Properties predicted by machine learning for possibly hypothetical materials (not calculations):

[ML-HSE06 + spin-orbit coupling] InAlP (In content 62.5%)/Hg0.125Zn0.125Mg0.75S heterojunction (substrate: Ge(110)) (remark: this method failed a lab check): valence band offset Ev(In0.625Al0.375P) − Ev(Hg0.125Zn0.125Mg0.75S) = 1.48 eV
[ML-r2SCAN] amorphous SiO2/HfO2 with an oxide layer of 75% Ti and 25% P (remark: a learned potential made the glass; this method failed a lab check; the HfO2 is largely crystalline): change in threshold voltage = -0.207 V
[ML-r2SCAN] NiHfSb [P-6m2]: predicted band-gap energy = 0.00 eV
[ML-r2SCAN] Ba2YAlS5 [P63/m] (remark: without LO-TO splitting): top zone-centre optical mode = 496 cm-1
[ML-r2SCAN with HSE06 band edges] potassium tetrathionate [Cc], H at an interstitial site (remark: further charges may be stable): (0/-) charge transition level above the VBM = 2.63 eV
[ML-r2SCAN] BiLiO2 [Iba2]: shear modulus G = 20.2 GPa
[ML-r2SCAN+rVV10] spinel CdLu2Se4: mean κ_lat at 300 K with no phonon–isotope scattering (r2SCAN phonon BTE) = 4.0 W m-1 K-1
[ML-r2SCAN] amorphous SiO2/HfO2 with a dipole layer of Cs oxide (remark: a learned potential made the glass; this method failed a lab check; the HfO2 is largely crystalline): change in threshold voltage = -2.185 V
[ML-r2SCAN] Zn4Ni2Sc3 [C2/m]: E_f = -0.39 eV per atom
[ML-r2SCAN] non-crystalline CoTaGeP (atomic ratio Co:Ta:Ge:P = 89:4:4:3) (remark: a learned potential made the glass): per-atom formation energy = 0.06 eV per atom
[ML-HSE06 on a learned potential's paths] BaNi2Fe(PO4)3 [P-4m2], Ba migration by the interstitial mechanism, charge: 2, path: the easiest: activation barrier for hopping = 1.17 eV
[ML-r2SCAN, from the Fermi surface] Au2IrLa8C [P-1]: mean intraband plasma frequency = 1.90 eV
[ML-r2SCAN] ThTaZr2N4 [R3m], neutral N vacancy, N-rich: formation energy = 3.06 eV
[ML-r2SCAN] Y3Pt4Al2 [C2/m]: E_f = -1.24 eV per atom
[ML-r2SCAN] SnRhPa [F-43m]: CBM effective mass = 1.39 m_0
[ML-r2SCAN] Al2Ba4Te2S5 [P4/mbm], neutral S vacancy, S-rich conditions: formation energy = 3.98 eV